These calculated values have been blurred a little, so none is exact

We ran approximate HSE06 on the Mg_Hf-Sn_Hf pair in m-HfO2 and found that its binding energy (positive if they attract) (Fermi level at mid-gap) is -0.27 eV.

We ran approximate HSE06 on gallium at a silicon site beside beryllium on the silicon site in 4H-SiC (P63mc) and found that its binding energy evaluated at the valence band's top is -0.04 eV.